Estimates, from a fitted model

# ML-estimated band gap [eV]; ML-estimated Debye θ [K]
NaSmSe2, 2.85, 240
Sb0.4Cr0.6Br3, 1.72, 150
Al1.3P0.7Se0.003, 1.44, 480
YVS2O8, 2.78, 420
Ti0.99V0.01O2 (titanium vanadium oxide), 3.18, 760
La2Al4O9, 5.87, 570
SrMn2P1.5N0.5, 0.63, 340
Rb5IO6, 3.01, 230
Tm0.3Yb0.7V2BiO8, 2.72, 360
LaSc(FeO3)2, 2.01, 510
SrLaAgSe3 (strontium lanthanum silver selenide) (Pnma, orthorhombic), 2.24, 220
NaSnSb (sodium tin antimonide), 0.38, 190
K4Ti3PbO10 (potassium titanium lead oxide), 3.05, 360
Ga0.89In0.11N (gallium indium nitride) (P63mc, hexagonal), 2.90, 580
YCu0.15Zn0.85AsO, 1.49, 320
KBaB4.94As0.06O9, 3.93, 370
Cu0.75Tl0.25InTe2 (copper thallium indium telluride) (I-42d, tetragonal), 0.91, 180
Ho(SeO3)F (P21/c, monoclinic), 4.87, 300
KGa2BiO5 (potassium gallium bismuth oxide), 3.30, 320
K2SnTeO6, 3.31, 530
Cu(NaO)2, 1.73, 410
Rb2Gd4Cd3S10 (rubidium gadolinium cadmium sulfide), 2.91, 220
OsSnSe (osmium tin selenide), 0.58, 300
SiCN, 4.20, 870
Bi2.58La1.42Ti3O12 (bismuth lanthanum titanium oxide), 3.59, 390
Ga4Te3, 1.06, 220
Ga6S7 (gallium sulfide), 2.63, 260
Cs6Rb3HfBi3Cl22, 3.27, 140
Mg2MoSeO7, 4.56, 370
As0.6Ga0.48In0.4P0.52, 1.26, 300
Mn0.8Sc0.2O1.926 (manganese scandium oxide), 1.35, 640
Lu2Pb2O7 (lutetium lead oxide), 2.71, 350